Machine-learning estimates, not calculations

ML-predicted hybrid DFT (HSE06) predicts that strontium on the boron site paired with the nitrogen interstitial in cubic BAs (remark: shallow levels aren't counted) has a (0/−1) charge transition level below the CBM of 0.65 eV.
estimated hybrid DFT (HSE06) gives Sn on C's site next to Zr on C's site in C [Fd-3m] (remark: shallow levels aren't counted) a (+2/+1) charge transition level below the CBM of 4.89 eV.
ML-predicted hybrid DFT (HSE06) gives fluorine on the nitrogen site paired with the iron interstitial in hexagonal GaN a pairing energy (F_N^+2 + Fe_i^0 → (F_N–Fe_i)^+2, positive means attraction) of 0.46 eV.
estimated hybrid DFT (HSE06) gives niobium on the hafnium site paired with the potassium interstitial in m-HfO2 a pairing energy (EF at the CBM, positive means attraction) of 0.25 eV.
ML-hybrid DFT (HSE06) gives Ge on B's site next to In on B's site in h-BN [P63/mmc] a pairing energy (EF at the CBM, positive means attraction) of -0.23 eV.
estimated hybrid DFT (HSE06) gives substitutional sulfur paired with substitutional selenium in Ge-I (remark: shallow levels aren't counted) a (+2/0) charge transition level above the VBM of 0.66 eV.
ML-predicted hybrid DFT (HSE06) gives magnesium on the hafnium site paired with rhenium on the hafnium site in ordered Hf0.5Zr0.5O2 [Pc] (chemically ordered alloy) (remark: shallow levels aren't counted) a (−1/−2) charge transition level above the VBM of 4.05 eV.
ML-hybrid DFT (HSE06) gives the nitrogen interstitial paired with the oxygen self-interstitial in monoclinic Ga2O3 a pairing energy (neutral pair from neutral constituents, positive means attraction) of 0.65 eV.
ML-predicted hybrid DFT (HSE06) predicts that germanium hopping between interstitial positions in Al2O3 [C2/m] (θ-phase, 2- charge state) has a migration barrier of 0.71 eV.
ML-predicted hybrid DFT (HSE06) predicts that Sn migration by the interstitial mechanism in ZrO2 [P21/c] (monoclinic, charge +2) has a migration barrier of 2.42 eV.
estimated hybrid DFT (HSE06) gives silicon on the aluminum site paired with zinc on the aluminum site in wurtzite AlN a pairing energy (Si_Al^+1 + Zn_Al^-1 → (Si_Al–Zn_Al)^0, positive means attraction) of 0.64 eV.
ML-predicted hybrid DFT (HSE06) gives Na on Ti's site next to Re on Ti's site in tetragonal SrTiO3 [I4/mcm] (remark: shallow levels aren't counted) a (−1/−2) charge transition level above the VBM of 2.79 eV.
ML-estimated hybrid DFT (HSE06) predicts that C on Cu's site next to Mg on Cu's site in Cu2O [Pn-3m] has a pairing energy (EF at the VBM, positive means attraction) of 0.1 eV.
surrogate hybrid DFT (HSE06) predicts that boron on the tin site paired with a tin vacancy in tetragonal rutile SnO2 has a pairing energy (neutral pair from neutral constituents, positive means attraction) of 1.62 eV.
ML-hybrid DFT (HSE06) gives copper on the lanthanum site paired with an oxygen vacancy in rhombohedral LaAlO3 a pairing energy (Cu_La^-2 + V_O^0 → (Cu_La–V_O)^-2, positive means attraction) of 0.56 eV.
ML-hybrid DFT (HSE06) gives Se on Si's site next to interstitial vanadium (V, which isn't a vacancy) in diamond cubic Si [Fd-3m] a pairing energy (Se_Si^+1 + vanadium_i^+1 → (Se_Si–vanadium_i)^+2, positive means attraction) of 0.45 eV.
ML-DFT (r2SCAN) predicts that platinum hopping between interstitial positions in ZnSe [F-43m] (zinc-blende, 1+ charge state) has a migration barrier of 0.37 eV.
ML-estimated hybrid DFT (HSE06) gives boron on the carbon site paired with tellurium on the carbon site in 4H-SiC (remark: shallow levels aren't counted) a (+1/−1) charge transition level above the VBM of 2.74 eV.
ML-predicted hybrid DFT (HSE06) gives cadmium hopping between interstitial positions in ordered Si0.5Ge0.5 [F-43m] (ordered zinc-blende, 1+ charge state) a migration barrier of 0.68 eV.
ML-hybrid DFT (HSE06) predicts that the beryllium interstitial paired with the copper interstitial in wurtzite ZnO [P63mc] has a pairing energy (EF at midgap, positive means attraction) of -0.78 eV.
ML-predicted DFT (r2SCAN) predicts that chromium hopping between interstitial positions in CaF2 [Fm-3m] (fluorite-type, 2+ charge state) has a migration barrier of 2.06 eV.
ML-predicted hybrid DFT (HSE06) predicts that Na on Ge's site next to Na on Ge's site in rutile GeO2 [P42/mnm] has a pairing energy (Na_Ge^-3 + Na_Ge^-3 → (Na_Ge–Na_Ge)^-6, positive means attraction) of -2.37 eV.
ML-hybrid DFT (HSE06) predicts that fluorine on the antimony site paired with the carbon interstitial in GaSb-I has a pairing energy (F_Sb^+2 + C_i^0 → (F_Sb–C_i)^+2, positive means attraction) of 1.44 eV.
surrogate hybrid DFT (HSE06) gives N on O's site next to interstitial vanadium (V, which isn't a vacancy) in rutile TiO2 [P42/mnm] (remark: shallow levels aren't counted) a (+2/+1) charge transition level below the CBM of 1.23 eV.
surrogate hybrid DFT (HSE06) predicts that Mg on Si's site next to interstitial O in alpha-quartz SiO2 [P3221] (remark: shallow levels aren't counted) has a (−1/−2) charge transition level above the VBM of 4.4 eV.
ML-hybrid DFT (HSE06) predicts that gallium on the tellurium site paired with the vanadium interstitial in zinc-blende CdTe (remark: shallow levels aren't counted) has a (+1/0) charge transition level above the VBM of 0.79 eV.
ML-hybrid DFT (HSE06) predicts that calcium on the tungsten site paired with chlorine on the sulfur site in tungstenite (WS2) [P63/mmc] (remark: shallow levels aren't counted) has a (0/−1) charge transition level above the VBM of 0.23 eV.
ML-DFT (r2SCAN) gives hafnium hopping between interstitial positions in Si3N4 [P63/m] (β-phase, 4+ charge state) a migration barrier of 0.8 eV.
ML-predicted hybrid DFT (HSE06) gives the hydrogen interstitial paired with the potassium interstitial in InGaZnO4 [P2/m] (chemically ordered alloy) a pairing energy (neutral pair from neutral constituents, positive means attraction) of -0.15 eV.
surrogate hybrid DFT (HSE06) predicts that iodine on the sulfur site paired with sodium on the molybdenum site in 2H-MoS2 (remark: shallow levels aren't counted) has a (0/−1) charge transition level below the CBM of 1.06 eV.
ML-hybrid DFT (HSE06) predicts that germanium on the lanthanum site paired with the nickel interstitial in A-La2O3 (remark: shallow levels aren't counted) has a (+3/+2) charge transition level above the VBM of 2.14 eV.
ML-hybrid DFT (HSE06) predicts that chlorine on the oxygen site paired with iodine on the oxygen site in zircon-type ZrSiO4 (remark: shallow levels aren't counted) has a (+3/+2) charge transition level above the VBM of 0.21 eV.